ML-r²SCAN predicts that Sr₂Ni₃PtSb₄ (P4̄m2) has a formation energy of -0.63 eV per atom.

ML-r²SCAN predicts that CrRhIr₂ (Amm2) has a plasma frequency of 5.07 eV.

ML-HSE06 on a learned potential's paths gives migration of the Li interstitial in Li₂SnSe₃ (Cc) (ion charge: 1, path: the easiest) a migration barrier of 0.31 eV.

ML-r2SCAN with HSE06 band edges predicts that Y on Ca's site in Ca2SiO4 (I4/mmm) (in the growth that favours it most) (remark: further charges may be stable) has a formation energy with Fermi level in mid gap of -0.34 eV.

ML-DD-RSH-CAM predicts that interstitial H in CaSb2O6 (P-31m) (remark: further charges may be stable) has a transition level above valence band (0/-1) of 6.39 eV.

ML-r2SCAN+rVV10 gives K(110) deposited on WSi₂(101) (molybdenum disilicide structure) (remark: this method failed a lab check) a work of separation of 1.28 J/m².

an ML model of a learned potential predicts that amorphous Si68Sr18Re14 oxynitride with 11% N has a density of 3.34 g/cm³.

ML-r²SCAN gives TiIr on CdS(0001) an interface energy of -0.12 J/m².

ML-r2SCAN with HSE06 band edges gives N incorporated on the Nb sublattice in K₃Cu₃Nb₂Se₈ (C2/c) (remark: further charges may be stable) a transition level above valence band (0/-1) of 1.46 eV.

ML-r2SCAN, quasi-harmonic to first order predicts that K₄YNp₃O₁₂ (Im3̄m) has a mean linear thermal expansion at 300 K by r2SCAN of 9.6 10⁻⁶/K.

ML-r2SCAN+U predicts that Ni2MnGeO6 (P-1) has a formation energy of -1.59 eV per atom.

ML-r²SCAN predicts that Li3Nb3Bi7O6F27 (Aem2) has an electron effective mass of 5.9 electron masses.

ML-r²SCAN gives Li in Ag at 900 K a free energy of segregation to grain boundaries of -0.08 eV.

ML-HSE06 predicts that FeAsTe (P4̄2₁c) has an electronic permittivity of 20.2.

ML-r²SCAN predicts that Sr at infinite dilution in tungsten (Pm3̄n) has a heat of solution from its element of 6.52 eV.

ML-r2SCAN+rVV10 with HSE06 band edges predicts that BaO(100) covered by Ni₂Si(001) (remark: this method failed a lab check) has an electron barrier of 0.48 eV.